Machine-learning estimates, not calculations

Calculations on MoP2 (010) deposited on YB2 (10-10) with surrogate r2SCAN+rVV10 yield a work of separation of 2.73 J/m². With surrogate r2SCAN+rVV10, we obtain for Ag (100) deposited on BaSe3 (001) (remark: this method failed a lab check: work of separation) a work of separation of 1.19 J/m².